formula & space group & case & functional & remark & result \\
\hline
BeSnAsP & I2$_1$2$_1$2$_1$ & substitutional Zr on the Sn site, under the most favorable growth conditions for the defect & ML-r2SCAN with HSE06 band edges & further charges may be stable & formation energy ΔE$_f$ with the Fermi level at the center of the bandgap 1.93 eV \\
Cd$_3$BeSe$_4$ & P$\bar{4}$3m & substitutional Tm on the Cd site, under the most favorable growth conditions for the defect & ML-r2SCAN+rVV10 with HSE06 band edges & further charges may be stable & formation energy ΔE$_f$ with the Fermi level at the center of the bandgap 0.67 eV \\
Ag2CdSiTeSe3 & Cm & interstitial H, in the growth that favours it most & ML-r2SCAN+rVV10 with HSE06 band edges & further charges may be stable & formation energy ΔE$_f$ with the Fermi level at the center of the bandgap 1.51 eV \\
Sr$_3$H$_5$F & Cmcm & Sr-site vacancy, under the most favorable growth conditions for the defect & ML-r2SCAN with HSE06 band edges & further charges may be stable & formation energy ΔE$_f$ with the Fermi level at the center of the bandgap 3.13 eV \\
Cu3VSe4 & P-43m & Cu on V's site, in the growth that favours it most & ML-r2SCAN with HSE06 band edges & further charges may be stable & formation energy ΔE$_f$ with the Fermi level at the center of the bandgap 1.04 eV \\
AgCuZnHfTe4 & P-1 & Al on Zn's site, in the growth that favours it most & ML-r2SCAN+rVV10 with HSE06 band edges & further charges may be stable & formation energy ΔE$_f$ with the Fermi level at the center of the bandgap 0.73 eV \\
Ca$_2$SiO$_4$ & P2$_1$/c & substitutional N on the O site, under the most favorable growth conditions for the defect & ML-r2SCAN with HSE06 band edges & further charges may be stable & formation energy ΔE$_f$ with the Fermi level at the center of the bandgap 1.37 eV \\
SrO & Fm$\bar{3}$m & interstitial Cu, under the most favorable growth conditions for the defect & ML-r2SCAN with HSE06 band edges & further charges may be stable & formation energy ΔE$_f$ with the Fermi level at the center of the bandgap 3.63 eV \\
MgHg$_2$CdTe$_4$ & I$\bar{4}$2m & substitutional Li on the Hg site, under the most favorable growth conditions for the defect & ML-r2SCAN+rVV10 with HSE06 band edges & further charges may be stable & formation energy ΔE$_f$ with the Fermi level at the center of the bandgap 0.27 eV \\
Al$_4$GeSb$_2$Te & I$\bar{4}$2m & substitutional Sn on the Sb site, under the most favorable growth conditions for the defect & ML-r2SCAN+rVV10 with HSE06 band edges & further charges may be stable & formation energy ΔE$_f$ with the Fermi level at the center of the bandgap 0.47 eV \\
TiCO$_4$ & P3$_1$21 & interstitial H & an ML model of the study of a defect (r2SCAN, against HSE06's band edges) & further charges may be stable & E$_f$(defect) at E$_F$ = (E$_V$ + E$_C$)/2 for the most favorable chemical potentials 0.61 eV \\
CaLaGa3S7 & P21 & Mg on Ga's site, in the growth that favours it most & ML-r2SCAN with HSE06 band edges & further charges may be stable & formation energy ΔE$_f$ with the Fermi level at the center of the bandgap 0.64 eV \\
C$_{12}$H$_{12}$N$_4$O$_4$Zn & P$\bar{1}$ & H-site vacancy, under the most favorable growth conditions for the defect & ML-r2SCAN with HSE06 band edges & further charges may be stable & formation energy ΔE$_f$ with the Fermi level at the center of the bandgap 1.68 eV \\
SnS2 & P21/c & S on Sn's site, in the growth that favours it most & ML-r2SCAN+rVV10 with HSE06 band edges & further charges may be stable & formation energy ΔE$_f$ with the Fermi level at the center of the bandgap 1.71 eV \\
BeTiO$_3$ & R$\bar{3}$ & interstitial H & an ML model of the study of a defect (r2SCAN, against HSE06's band edges) & further charges may be stable & E$_f$(defect) at E$_F$ = (E$_V$ + E$_C$)/2 for the most favorable chemical potentials 0.24 eV \\
CuMgVO$_4$ & Cmcm & substitutional Si on the vanadium site, under the most favorable growth conditions for the defect & ML-r2SCAN with HSE06 band edges & further charges may be stable & formation energy ΔE$_f$ with the Fermi level at the center of the bandgap 0.32 eV \\